Estimates only: a machine-learned model predicted what each named method would give, and no value below is a calculation or measurement. Some random noise has been added.

The ML-estimated HSE06 number for the binding energy (positive if they attract) (between neutral defects) of a pair made of a substitutional vanadium impurity at the silicon site and fluorine in an interstitial position in zinc-blende SiGe (F-43m, No. 216, alloy with ordered site occupancy) is about 2.0 eV.
If you need the bulk-to-interface segregation energy for Sb on the Ge sublattice at the Zr3Si2/Ge(110) interface (remark: an idealized interface), ML-estimated r²SCAN gives about -1.0 eV.
For the Mg_Si substitutional defect placed at the K (bcc)-on-SiGe(110) interface (remark: an idealized interface), the ML-estimated r²SCAN bulk-to-interface segregation energy is -1.9 eV.
If you need the binding energy Eb (positive if bound) for neutral defects for the Y-Zr pair (Y_Si–Zr_i) in zinc-blende Si0.5Ge0.5 (an ordered alloy), ML-estimated HSE06 gives 2.01 eV.
System: diamond cubic Si (Fd-3m) containing a single vanadium interstitial attached to a vacancy decorated with two B on adjacent substitutional sites; functional: ML-estimated HSE06; neutral-interstitial binding energy: about 4.1 eV.
The interfacial segregation energy (energy at the preferred interface site, taking the semiconductor interior as zero) that ML-estimated r²SCAN assigns to C on the Si sublattice at the plane of contact between Hf5Ge3 and Si(111) (remark: an idealized interface) is -2.5 eV.
Evaluating the binding energy (neutral pair from neutral constituents, isolated defects minus complex) for the Li-Cd pair (Li_C–Cd_C) in diamond (C) with ML-estimated HSE06 gives 7.0 eV.
Going by ML-estimated HSE06, the pair binding energy for neutral pair from neutral constituents (isolated defects minus complex) for Br on Si's site next to Na on Ge's site in zinc-blende SiGe (F-43m, an ordered alloy) should be 3.3 eV.
The predicted interstitial binding energy (relative to the existing neutral cluster and a distant neutral interstitial, positive if bound) for a vacancy with two Si on neighbouring lattice sites in Ge after capturing an interstitial Hf atom, using ML-estimated HSE06, is 3.4 eV.
